Rough figures, taken from calculations and perturbed at random

sinoite (disilicon dinitride oxide), C(N)-V(N) associate; approximate HSE06 (remark: C_N–v_N can rearrange into a lower defect); (-1/-2) charge transition level below the CBM: 2.35 eV